Estimates, from a fitted model

For each compound: ML-estimated band gap [electronvolts]; ML-estimated hardness [gigapascals]; ML-estimated dielectric constant; ML-estimated thermal conductivity [W/m·K]
CsDy(WO4)2 (Pbcn) = 4.0, 4.7, 12, 1.97
Zn4.75GaSn0.25O7 = 3.1, 6.2, 9, 11.5
SnH6C2Se (P41212, #92) = 3.4, 1.4, 5.9, 2.07
Ag3 S4 V1 = 1.3, 1.3, 6.8, 0.82
KZn2BI2O3 = 5.4, 2.6, 5.3, 1.75
Fe0.46Bi1.54O3 = 2.2, 4.1, 34, 1.55
Ba0.85Sr0.15GdCuSe3 = 2.0, 2.2, 14, 1.07
CsIn0.9Y0.1Te2 (C2/c, #15) = 1.9, 1.0, 10, 0.484
Dy1 In3 O6 = 3.2, 9, 12, 7.4
Ba3Ga0.15In0.85ClO4 = 3.9, 3.6, 15, 1.41
Bi3Na3S8Se4Y4 = 1.5, 1.6, 29, 1.01
HgK2GeO4 = 3.2, 2.2, 9, 1.70
Cu1.82Ag0.1Zn0.98Sn0.18Zr0.85Se4 = 1.5, 2.5, 12, 1.40
Ba5 Cd1 O14 P2 Se1 = 4.3, 4.7, 12, 1.35
Rb2MgSnS4 = 3.0, 1.4, 7.8, 1.07
CsGdHgSe0.6Te2.4 = 1.8, 1.2, 15, 0.446